# Neural-network predictions for known or invented materials

With ML-r2SCAN+rVV10 with HSE06 band edges, we obtain for R-3m MgAl2Se4(0001) on P4/nmm BiOF(001) a valence band lineup (MgAl$_2$Se$_4$ measured from BiOF) of 2.09 eV.